Source of all values: a machine-learned model estimating the named method's output, not calculations or measurements. Some random noise has been added.

With the ML-predicted r2SCAN+rVV10 functional, the work of separation after relaxation for Cu (001) on RuB<sub>2</sub> (110) (ruthenium diboride type) with Mg at a coverage of 2/3 ML trapped beneath the film (remark: this method has passed no lab check, and failed one on pairs that react) works out to 2.9 J m⁻².
For the binding energy Eb (neutral pair from neutral constituents, positive = bound) of a Zn–vacancy defect pair (Znᵢ–V_O) in anatase (TiO₂), ML-predicted HSE06 yields about 0.48 eV.
Method: ML-predicted r2SCAN; property: segregation energy (best interface site versus semiconductor bulk, negative values favour pile-up); structure: the Ni_i defect at the junction of ScNiSi and Si (001) (remark: an idealized interface); value: -1.7 eV.
Within ML-predicted HSE06, the binding energy (positive if they attract) (between neutral defects) for a pair made of substitutional Be on the Ge site and substitutional Li on the Ge site in zinc-blende SiGe (ordered alloy) comes to about 1.12 eV.
